These calculated values have been blurred a little, so none is exact

The Ca monovacancy and a vacant Ca site side by side in cubic CaF2 was studied in approximate HSE06 (remark: the host may rearrange around v_Ca–v_Ca(-1); the host may rearrange around v_Ca–v_Ca(-2)), where its -1/-2 thermodynamic level (from VBM) equals 2 eV.

Within approximate HSE06, Ca occupying one Al site next to a single C atom replacing Al in α-Al2O3 (remark: the host may rearrange around C_Al(-2)) is found to have an energy released by the reaction C_Al(-2) + Ca_Al(-1) → C_Al–Ca_Al(-3) of -0.04 eV.

Mobile interstitial Mn carrying total charge +1 in C in Fd-3m (diamond-cubic) was studied in approximate HSE06, where its energy barrier for diffusion (excluding formation) (in all three dimensions) equals 1.76 eV.

Within approximate r2SCAN, Cl_i(-1) in SiC (3C) (remark: At the lowest form or the saddle a carrier is only weakly bound, and spreads over much of the supercell) is found to have a migration barrier (in all three dimensions) of 1.9 eV.

A S_Si substitution beside substitutional platinum on the silicon sublattice in silicon was studied in approximate HSE06, where its binding energy of the complex formed via Pt_Si(0) + S_Si(+2) → Pt_Si–S_Si(+2) equals 1.1 eV.

The Ta_W-V_W complex in 2H-WSe2 was studied in approximate HSE06, where its position of the -1/-2 level above the VBM equals 1.08 eV.

A single N vacancy in the first coordination shell of a vacant B site in cubic BN was studied in approximate HSE06, where its location of ε(0/-1) above the valence band edge equals 2.57 eV.

Within approximate HSE06, a complex of Zr in place of one Hf atom and a Zr_Hf substitution in HfO2 in Pca21 is found to have a charge-neutral pair binding energy of 0.4 eV.

Within approximate HSE06, a nearest-neighbor pair of an extra, interstitial H atom and Y on the La site in hexagonal La2O3 (remark: a level of Y_La(-1) may be missing) is found to have a binding energy when E_F lies at the conduction band's bottom of -0.25 eV.

The first-neighbour pair formed by an empty Zn lattice site and the Al-on-Zn substitution in zinc-blende ZnSe was studied in approximate HSE06, where its binding energy evaluated at mid-gap equals 0.5 eV.

Mg substituting for Al paired with a vacant O site in rhombohedral LaAlO3 in R-3c was studied in approximate HSE06, where its binding energy (positive if they attract) (Mg_Al(-1) + v_O(0) → Mg_Al–v_O(-1)) equals 0.04 eV.

The F_O-Li_Zn pair in InGaZnO4 in P2/m (an ordered alloy) was studied in approximate HSE06, where its binding energy in the neutral charge state equals 2.94 eV.